Crystal  Symmetry  Theory  Result
MgSO4  F-43m  ML-r²SCAN  pressure coefficient of the band gap dE_g/dP 68 meV/GPa
NpO(SeO4)  C2/c  ML-r²SCAN  formation energy with SOC -2.1 eV per atom
PbGe2Se3  P4/nmm  ML-r²SCAN+rVV10  ab-plane hole mass 0.12 mₑ
monoclinic Be2B2O5  Cm, No. 8  ML-r²SCAN  estimated direct-gap volume deformation potential aV -7.7 eV